Neural-network predictions (not first-principles results):

ML-r²SCAN predicts that Ge and Si on each other's sites in Co2SiNi2Ge3 (P-4) (charge: 0) has an energy to exchange two nearby atoms of -0.04 eV.
ML-r2SCAN+rVV10 predicts that Ni(001) on Nb2C(01−11) (anti-CdI2 structure) (remark: this method failed a lab check) has a work of separation of 4.36 J/m².
ML-r2SCAN+rVV10 with HSE06 band edges gives La2SiO5 (100) covered by K (110) an electron barrier of 1.52 eV.
an ML model of a dielectric-dependent hybrid+SOC predicts that K0.5Na0.5TaO3/BaSnO3 on LaInO3(001) (remark: this method failed a lab check) has an electron barrier from the first layer into the second of -0.84 eV.
ML-r²SCAN gives SrHgSe2 (C2, #5) a mean lattice thermal conductivity with one isotope of each element at 300 K by the Boltzmann equation in r2SCAN of 0.71 W/(m K).
ML-r2SCAN+rVV10 with HSE06 band edges gives Cu2CdGeTe4 (001) (I-42m) on BaTiO3 (100) (P4mm) a valence offset (film less substrate) of 2.43 eV.
ML-r²SCAN predicts that the (100) HfSb surface (P213, #198) has a surface energy of 1.12 J/m2.
ML-HSE06+SOC predicts that GaAs/In0.375Ga0.625P0.9375Sb0.0625, pseudomorphic on InP(001) (remark: this method failed a lab check) has an electron barrier from the first layer into the second of 0.25 eV.
ML-r2SCAN+rVV10 with HSE06 band edges predicts that NaF (110) covered by W (110) has an electron barrier of 2.53 eV.
ML-r2SCAN+rVV10 gives a-SrGeSe (atomic ratio Sr:Ge:Se = 54:29:17) (remark: a learned potential made the glass) a Young's modulus of 33.7 GPa.
ML-r2SCAN+rVV10 with HSE06 band edges predicts that Bi2Se3 (0001) (R-3m) on BaMg2Sb2 (10-11) (P-3m1) has a valence offset (film less substrate) of -1.23 eV.
ML-r2SCAN+rVV10 gives Hf3SnO8 (I-42m, #121) a static dielectric constant of 52.3.